ML-r²SCAN with HSE06 band edges predicts that a Zr substitutional on Sc (ZrSc) in trigonal In2O9Sc4 in #165 (remark: further charges may be stable) has a (1+/0) donor level above the valence band of 5.05 eV.